Estimated by a model fitted to DFT

According to ML-predicted r²SCAN+rVV10, NaF (001) covered by Sc (0001) (remark: this method failed a lab check: a work of adhesion's change between two substrates) has a work of separation of 0.5 J/m². According to ML-predicted r²SCAN+rVV10, NbRu (111) on top of ZnF₂ (110) (remark: this method failed a lab check: work of separation) has a work of separation of 1.6 J/m². At the ML-predicted r²SCAN+rVV10 level, NbAs (001) on top of YB₁₂ (110) shows a work of separation of 4.5 J/m². At the ML-predicted r²SCAN+rVV10 level, IrSi (011) covered by Mg (0001) (remark: this method has passed no lab check, and failed one on pairs that react) shows a work of separation of 2.3 J/m².